Learned estimates of DFT results for real and hypothetical materials

With ML-r2SCAN, we obtain for ordered RuMg0.5Zn1.5 (space group #65) (remark: probably metallic, and in good metals electrons carry most of the heat) an amorphous limit of the lattice thermal conductivity of 1.03 W m⁻¹ K⁻¹.
With ML-r2SCAN, we obtain for Na2Ca7Y8GeO22 (space group #155) an amorphous limit of the lattice thermal conductivity of 1.36 W m⁻¹ K⁻¹.
With ML-r2SCAN, we obtain for Gd2InAlO6 (space group #14) an amorphous limit of the lattice thermal conductivity of 1.42 W m⁻¹ K⁻¹.
Calculations on Y3Mg3CuAuGa (space group #174) with ML-r2SCAN (remark: probably metallic, and in good metals electrons carry most of the heat) yield an amorphous limit of the lattice thermal conductivity of 0.659 W m⁻¹ K⁻¹.
Calculations on Ge2Sb2Mo3Pd6 (space group #147) with ML-r2SCAN (remark: probably metallic, and in good metals electrons carry most of the heat) yield an amorphous limit of the lattice thermal conductivity of 0.739 W m⁻¹ K⁻¹.
Calculations on Ca5P5O17 (space group #58) with ML-r2SCAN yield an amorphous limit of the lattice thermal conductivity of 1.32 W m⁻¹ K⁻¹.
With ML-r2SCAN, we obtain for BaPdAl9 (space group #194) (remark: probably metallic, and in good metals electrons carry most of the heat) an amorphous limit of the lattice thermal conductivity of 0.94 W m⁻¹ K⁻¹.
With ML-r2SCAN, we obtain for Mg3V2Ru6Rh (space group #1) (remark: probably metallic, and in good metals electrons carry most of the heat) an amorphous limit of the lattice thermal conductivity of 1.19 W m⁻¹ K⁻¹.
With ML-r²SCAN+rVV10, we obtain for YCrS3 (space group P21/m) an amorphous limit of the lattice thermal conductivity of 0.98 W m⁻¹ K⁻¹.
With ML-r2SCAN, we obtain for OIr5Ga4 (space group #123) (remark: probably metallic, and in good metals electrons carry most of the heat) an amorphous limit of the lattice thermal conductivity of 0.95 W m⁻¹ K⁻¹.
Calculations on CsAlF4 (space group #127) with ML-r2SCAN yield an amorphous limit of the lattice thermal conductivity of 0.88 W m⁻¹ K⁻¹.
With ML-r2SCAN, we obtain for BaFe3Al2 (space group #121) (remark: probably metallic, and in good metals electrons carry most of the heat) an amorphous limit of the lattice thermal conductivity of 0.740 W m⁻¹ K⁻¹.
Calculations on Pb2(CO3)Br2 (space group #127) with ML-r2SCAN yield an amorphous limit of the lattice thermal conductivity of 0.446 W m⁻¹ K⁻¹.
Calculations on ordered Na0.125Li1.875O (space group #2) with ML-r2SCAN yield an amorphous limit of the lattice thermal conductivity of 2.49 W m⁻¹ K⁻¹.
With ML-r2SCAN, we obtain for HfZr2Te4As4 (space group #71) (remark: probably metallic, and in good metals electrons carry most of the heat) an amorphous limit of the lattice thermal conductivity of 0.522 W m⁻¹ K⁻¹.
With ML-r2SCAN, we obtain for Sc3NiGa3Sn2 (space group P-62m) (remark: probably metallic, and in good metals electrons carry most of the heat) an amorphous limit of the lattice thermal conductivity of 0.749 W m⁻¹ K⁻¹.